{"compound": "LaOF (100) (P4/nmm)/TmN (100) (Fm-3m) heterojunction", "method": "ML-r2SCAN+rVV10 with HSE06 band edges", "remark": "4f levels left out", "valence offset (film less substrate) [eV]": -3.0}
{"compound": "Fm-3m Ar(100) on I41/a BaMoO4(001)", "method": "ML-r2SCAN+rVV10 with HSE06 band edges", "valence offset (film less substrate) [eV]": -3.1}
{"compound": "Pn-3m SiC2N4(110) on R-3m RbTmS2(10-14)", "method": "ML-r2SCAN+rVV10 with HSE06 band edges", "remark": "4f levels left out", "valence offset (film less substrate) [eV]": -1.7}
{"compound": "Si3N4 (10-10) (P31c)/CdSe (110) (F-43m) heterojunction, lattice match 3", "method": "ML-r2SCAN+rVV10 with HSE06 band edges", "valence offset (film less substrate) [eV]": -0.9}
{"compound": "P63mc ZnO(11-20) on P42/mnm TiO2(100)", "method": "ML-r2SCAN+rVV10 with HSE06 band edges", "valence offset (film less substrate) [eV]": 0.1}
{"compound": "Pmn21 Ag3PSe4(010) on I41/amd ZrSiO4(100)", "method": "ML-r2SCAN+rVV10 with HSE06 band edges", "valence offset (film less substrate) [eV]": 3.1}
{"compound": "P-3m1 MgCl2(0001) on Pca21 CoAsS(120)", "method": "ML-r2SCAN+rVV10 with HSE06 band edges", "valence offset (film less substrate) [eV]": -3.2}
{"compound": "BaSe (100) (Fm-3m)/CsN3 (110) (I4/mcm) heterojunction", "method": "ML-r2SCAN+rVV10 with HSE06 band edges", "valence offset (film less substrate) [eV]": 1.4}
{"compound": "Fm-3m Mg2Si(110) on P4mm BaTiO3(110)", "method": "ML-r2SCAN+rVV10 with HSE06 band edges", "valence offset (film less substrate) [eV]": 3.3}
{"compound": "OsSb2 (110) (Pnnm)/CaO (100) (Fm-3m) heterojunction", "method": "ML-r2SCAN+rVV10 with HSE06 band edges", "valence offset (film less substrate) [eV]": 1.1}
{"compound": "SrO (100) (Fm-3m)/Ba2SnO4 (001) (I4/mmm) heterojunction", "method": "ML-r2SCAN+rVV10 with HSE06 band edges", "valence offset (film less substrate) [eV]": 0.3}
{"compound": "P4/nmm Bi2OS2(001) on P-3m1 Li2CeN2(0001)", "method": "ML-r2SCAN+rVV10 with HSE06 band edges", "valence offset (film less substrate) [eV]": -0.7}
{"compound": "RuP2 (101) (Pnnm)/Ge2Sb2Te5 (0001) (P-3m1) heterojunction", "method": "ML-r2SCAN+rVV10 with HSE06 band edges", "valence offset (film less substrate) [eV]": -0.4}
{"compound": "Bi2Te3 (0001) (R-3m)/BAs (111)A (F-43m) heterojunction, lattice match 2", "method": "ML-r2SCAN+rVV10 with HSE06 band edges", "valence offset (film less substrate) [eV]": -0.3}
{"compound": "ZnSe (110) (F-43m)/PbTiO3 (210) (P4mm) heterojunction", "method": "ML-r2SCAN+rVV10 with HSE06 band edges", "valence offset (film less substrate) [eV]": 0.8}
{"compound": "MgGeP2 (001) (I-42d)/FeGa3 (101) (P42/mnm) heterojunction", "method": "ML-r2SCAN+rVV10 with HSE06 band edges", "valence offset (film less substrate) [eV]": -0.2}
{"compound": "P3121 GeO2(10-10) on Cm ScAl3N4(010) [wurtzite (11-20)]", "method": "ML-r2SCAN+rVV10 with HSE06 band edges", "valence offset (film less substrate) [eV]": -1.7}
{"compound": "Sr3SiO (100) (Pnma)/KMnF3 (110) (Pm-3m) heterojunction", "method": "ML-r2SCAN+rVV10 with HSE06 band edges", "valence offset (film less substrate) [eV]": 3.7}
{"compound": "Pna21 MgSiN2(100) on Amm2 BaTiO3(010)", "method": "ML-r2SCAN+rVV10 with HSE06 band edges", "valence offset (film less substrate) [eV]": 1.7}
{"compound": "NaBiO3 (0001) (R-3)/C (111) (Fd-3m) heterojunction", "method": "ML-r2SCAN+rVV10 with HSE06 band edges", "valence offset (film less substrate) [eV]": 0.4}
{"compound": "BiOCl (001) (P4/nmm)/Cs2PtCl6 (110) (Fm-3m) heterojunction", "method": "ML-r2SCAN+rVV10 with HSE06 band edges", "valence offset (film less substrate) [eV]": -0.4}
{"compound": "Pa-3 MgTe2(110) on P21/c LaVO4(001)", "method": "ML-r2SCAN+rVV10 with HSE06 band edges", "valence offset (film less substrate) [eV]": 3.8}
{"compound": "Si (100) (Fd-3m)/CuGaSe2 (101) (I-42d) heterojunction", "method": "ML-r2SCAN+rVV10 with HSE06 band edges", "valence offset (film less substrate) [eV]": 0.4}
{"compound": "Na2PtO2 (011) (Immm)/CuInS2 (110) (I-42d) heterojunction", "method": "ML-r2SCAN+rVV10 with HSE06 band edges", "valence offset (film less substrate) [eV]": 0.2}
{"compound": "La2Hf2O7 (110) (Fd-3m)/Pr2O3 (0001) (P-3m1) heterojunction", "method": "ML-r2SCAN+rVV10 with HSE06 band edges", "remark": "4f levels left out", "valence offset (film less substrate) [eV]": -0.3}
{"compound": "P-3m1 La2O3(0001) on C2/m Sc2Si2O7(110)", "method": "ML-r2SCAN+rVV10 with HSE06 band edges", "valence offset (film less substrate) [eV]": 1.1}
{"compound": "Fm-3m AgBr(100) on P63/mmc CuScO2(10-10)", "method": "ML-r2SCAN+rVV10 with HSE06 band edges", "valence offset (film less substrate) [eV]": -0.2}
{"compound": "CuGaSe2 (110) (I-42d)/KBr (100) (Fm-3m) heterojunction, lattice match 2", "method": "ML-r2SCAN+rVV10 with HSE06 band edges", "valence offset (film less substrate) [eV]": 1.9}
{"compound": "BaTiO3 (010) (Amm2)/NaBr (100) (Fm-3m) heterojunction", "method": "ML-r2SCAN+rVV10 with HSE06 band edges", "valence offset (film less substrate) [eV]": -0.2}
{"compound": "HfO2 (010) (Pbca)/Bi2Se3O10 (100) (C2/c) heterojunction", "method": "ML-r2SCAN+rVV10 with HSE06 band edges", "valence offset (film less substrate) [eV]": -0.1}
{"compound": "Fm-3m PbSe(110) on P-4m2 AlGaAs2(112) [zincblende (110)]", "method": "ML-r2SCAN+rVV10 with HSE06 band edges", "valence offset (film less substrate) [eV]": 0.0}
{"compound": "RbBr (100) (Fm-3m)/ZnCr2O4 (100) (Fd-3m) heterojunction", "method": "ML-r2SCAN+rVV10 with HSE06 band edges", "valence offset (film less substrate) [eV]": -0.5}